Machine-learning estimates, not calculations

estimated HSE06 run on 3C-GaP, zinc atom occupying a gallium site beside a Ni_Ga substitution finished: stabilization energy of the pair in Ni_Ga(0) + Zn_Ga(-1) + h⁺ → Ni_Ga–Zn_Ga(0) = 0.21 eV
ML-estimated HSE06 run on tungstenite (WS2) (P63/mmc), Li at a site normally held by W directly beside Cl at a site normally held by S finished: binding energy of the pair in charge state -2 = 2.3 eV